Estimates from a network trained on simulations for materials that may not exist (not first-principles results):

When a (100)-oriented NbPo4 surface in No. 124 is calculated with ML-r2SCAN+rVV10, the surface energy γ is 0.33 J/m².